Estimates for ideal, clean interfaces

With surrogate r²SCAN+rVV10, we obtain for FeB-type ZrGe (110) deposited on orthorhombic BaSiN2 (010) (remark: this method failed a lab check: work of separation) a work of separation of 0.77 J/m².
With surrogate r²SCAN+rVV10, we obtain for fcc Pt (100) deposited on trigonal Li2CeP2 (10-11) (remark: this method failed a lab check: work of separation) a work of separation of 3 J/m².
Calculations on orthorhombic Ta5B6 (111) deposited on orthorhombic Nb2B3 (010) with surrogate r²SCAN+rVV10 yield a work of separation of 5.13 J/m².
Calculations on orthorhombic RbO (001) deposited on cubic Rb2SnCl6 (110) with surrogate r²SCAN+rVV10 yield a work of separation of 0.27 J/m².
Calculations on Fm-3m TaN(100) on P-3m1 Ta2C(0001) with surrogate r²SCAN+rVV10 yield a work of separation of 3.88 J/m².
With surrogate r²SCAN+rVV10, we obtain for P63/mmc Ti(10-11) on P63mc CdSe(10-10) (remark: this method failed a lab check: work of separation) a work of separation of 2.13 J/m².
With surrogate r²SCAN+rVV10, we obtain for chalcopyrite-type CuPN2 (101) deposited on tetragonal MnO2 (100) a work of separation of 1.6 J/m².
Calculations on R-3m RbLaSe2(10-14) on F-43m AlSb(110) with surrogate r²SCAN+rVV10 yield a work of separation of 0.49 J/m².
Calculations on cubic NiMnSb (111) deposited on β′-TaRu (101) with surrogate r²SCAN+rVV10 yield a work of separation of 3.62 J/m².
Calculations on Fd-3m YIr2(110) on Fm-3m ScB12(110) with surrogate r²SCAN+rVV10 yield a work of separation of 4.98 J/m².
Calculations on cubic YPt3 (110) deposited on cubic NiAl (110) with surrogate r²SCAN+rVV10 yield a work of separation of 4.39 J/m².
Calculations on hexagonal Mg (0001) deposited on hexagonal CdS (0001)B with surrogate r²SCAN+rVV10 (remark: this method failed a lab check: work of separation) yield a work of separation of 1.06 J/m².
With surrogate r²SCAN+rVV10, we obtain for tetragonal Mo3B2 (110) deposited on cuprite Cu2O (110) (remark: this method failed a lab check: work of separation) a work of separation of 3.02 J/m².
Calculations on bcc Na (110) deposited on hexagonal Pr (0001) with surrogate r²SCAN+rVV10 yield a work of separation of 0.8 J/m².
With surrogate r²SCAN+rVV10, we obtain for Ce(001) on Sr-ended SrHfO3(101) (orthorhombic perovskite structure) (remark: this method failed a lab check: a work of adhesion's change between two substrates) a work of separation of 1.27 J/m².
With surrogate r²SCAN+rVV10, we obtain for cubic CoSi (100) deposited on zinc-blende ZnTe (100) (remark: this method failed a lab check: work of separation) a work of separation of 1.34 J/m².
Calculations on hexagonal HfB2 (11-20) deposited on cubic LaMg (100) with surrogate r²SCAN+rVV10 yield a work of separation of 2.96 J/m².
With surrogate r²SCAN+rVV10, we obtain for hexagonal Nb3Se4 (10-10) deposited on cubic AgCl (100) (remark: this method failed a lab check: work of separation) a work of separation of 1.03 J/m².
With surrogate r²SCAN+rVV10, we obtain for α-Al (111) deposited on cubic FeRh (100) a work of separation of 3.82 J/m².
Calculations on orthorhombic PtGe (001) deposited on zircon-type HfSiO4 (110) with surrogate r²SCAN+rVV10 (remark: this method failed a lab check: work of separation) yield a work of separation of 0.54 J/m².
With surrogate r²SCAN+rVV10, we obtain for Fd-3m MgCu2(110) on P4/mbm Mo3B2(110) a work of separation of 3.87 J/m².
With surrogate r²SCAN+rVV10, we obtain for Sr-terminated SrHfO3 (010) (orthorhombic perovskite structure) covered by Au (111) (remark: this method failed a lab check: a work of adhesion's change between two substrates) a work of separation of 0.83 J/m².
Calculations on orthorhombic LaInO3 (110) deposited on spinel Mg2GeO4 (111) with surrogate r²SCAN+rVV10 yield a work of separation of 2.8 J/m².
With surrogate r²SCAN+rVV10, we obtain for orthorhombic Cu2SnTe3 (010) deposited on pyrochlore La2Zr2O7 (110) (remark: this method failed a lab check: work of separation) a work of separation of 0.37 J/m².
With surrogate r²SCAN+rVV10, we obtain for Pm-3m YPd3(110) on P-3m1 Zr5Te6(11-20) a work of separation of 2.62 J/m².
Calculations on Fm-3m Cu(111) on Pm-3m TmMg(110) with surrogate r²SCAN+rVV10 yield a work of separation of 2.97 J/m².
With surrogate r²SCAN+rVV10, we obtain for antifluorite K2S (111) deposited on orthorhombic Ag2O3 (010) a work of separation of 1.15 J/m².
Calculations on fcc Rh (111) deposited on γ-AgI (110) with surrogate r²SCAN+rVV10 (remark: this method failed a lab check: work of separation) yield a work of separation of 1.1 J/m².
With surrogate r²SCAN+rVV10, we obtain for P4/mcc NbTe4(100) on P-3m1 Co2AlSi2(11-20) a work of separation of 1.05 J/m².
Calculations on Fm-3m Pt(100) on Fm-3m Fe3Al(100) with surrogate r²SCAN+rVV10 yield a work of separation of 6.19 J/m².
Calculations on cubic VH2 (111) deposited on cubic KBr (110) with surrogate r²SCAN+rVV10 (remark: this method failed a lab check: work of separation) yield a work of separation of 0.25 J/m².
Calculations on Pm-3m YbIn(100) on Pm-3m Na3OCl(110) with surrogate r²SCAN+rVV10 (remark: this method failed a lab check: work of separation) yield a work of separation of 0.94 J/m².